Surrogate-model predictions

crystal	method	remark	work of separation [J/m²]
fcc Cu(100) on stannite-type Ag2ZnSnS4(001)	ML-estimated r2SCAN+rVV10	this method failed a lab check: work of separation	1.3
γ-Ni(100) on trigonal Ti6O(10-10)	ML-estimated r2SCAN+rVV10	-	5
orthorhombic HfSi(210) on B35 CoSn(10-10)	ML-estimated r2SCAN+rVV10	-	2.8
orthorhombic YGe3(010) on cubic MgAg(110)	ML-estimated r2SCAN+rVV10	-	1.9
Fm-3m TbN(100) on I4/mmm SnF4(001)	ML-estimated r2SCAN+rVV10	-	1.3
face-centered cubic Au(100) on hexagonal NiSb(0001)	ML-estimated r2SCAN+rVV10	-	2.8
TaN(10-10) [P-6m2] on cubic BaS(100)	ML-estimated r2SCAN+rVV10	this method failed a lab check: work of separation	0.6
tetragonal Sn(100) on cubic YSe(100)	ML-estimated r2SCAN+rVV10	-	1.3
Im-3m Na(100) on Pm-3m BaMoO3(100)	ML-estimated r2SCAN+rVV10	-	1.4
Al3Sc(111) on Si2N2O(110) (sinoite structure)	ML-estimated r2SCAN+rVV10	this method failed its lab check	1.9
orthorhombic perovskite YScO3(100) on orthorhombic LaGaO3(001)	ML-estimated r2SCAN+rVV10	-	3
cubic LaZn(100) on cubic BaSnO3(100)	ML-estimated r2SCAN+rVV10	this method failed a lab check: work of separation	3.4
NaTaO3(001) (orthorhombic perovskite type) covered by Rh(111)	ML-estimated r2SCAN+rVV10	this method failed a lab check: a work of adhesion's change between two substrates	1.1
Pm-3m TmTl(111) on P-6m2 ZrTe(10-11)	ML-estimated r2SCAN+rVV10	-	2
Pm-3m Ti3AlN(100) on P63/mmc Hf(10-11)	ML-estimated r2SCAN+rVV10	-	3.8
cubic Si(111) on cubic BaSe(100)	ML-estimated r2SCAN+rVV10	-	0.9
Cr(110) on Pd-ended PdCoO2(0001) (delafossite structure)	ML-estimated r2SCAN+rVV10	this method has passed no lab check, and failed one on pairs that react	5.6
hexagonal Mg(10-11) on tetragonal PtS(112)	ML-estimated r2SCAN+rVV10	this method failed a lab check: work of separation	2.7
rhombohedral GeTe(11-20) on hexagonal Na3P(10-10)	ML-estimated r2SCAN+rVV10	-	0.7
face-centered cubic Pd(110) on hexagonal GaN(11-20)	ML-estimated r2SCAN+rVV10	this method failed a lab check: work of separation	2.3
fcc Cu(100) on kesterite-type Cu2ZnSnS4(001)	ML-estimated r2SCAN+rVV10	this method failed a lab check: work of separation	1.6
hexagonal ZrB2(10-11) on cubic CdTe(111)B	ML-estimated r2SCAN+rVV10	this method failed a lab check: work of separation	1.5
1T-PtTe2(0001) on monoclinic Co2Al9(011)	ML-estimated r2SCAN+rVV10	-	1
P63/mmc WB2(0001) on Fm-3m Ag(110)	ML-estimated r2SCAN+rVV10	-	2.8
hexagonal Ru7B3(10-10) on 3C-Ag(100)	ML-estimated r2SCAN+rVV10	-	2.8
P6422 TaSi2(10-10) on P-4m2 AlInAs2(100) [zincblende (110)]	ML-estimated r2SCAN+rVV10	this method failed a lab check: work of separation	1.8
tetragonal MnPd(101) on rhombohedral AgScO2(0001)	ML-estimated r2SCAN+rVV10	this method failed a lab check: work of separation	2
orthorhombic Nb3B4(001) on tetragonal BaS3(001)	ML-estimated r2SCAN+rVV10	this method failed a lab check: work of separation	3.1
P-3m1 Ta2C(01-11) on P-3m1 AgScSe2(10-12)	ML-estimated r2SCAN+rVV10	this method failed a lab check: work of separation	1.8
face-centered cubic Pd(100) on full-Heusler Co2FeAl(111)	ML-estimated r2SCAN+rVV10	-	3.8
Pm-3m HoTl(100) on Cmcm ZrSi2(001)	ML-estimated r2SCAN+rVV10	-	2.8
hexagonal WSe2(0001) on hexagonal K3As(0001)	ML-estimated r2SCAN+rVV10	-	0.4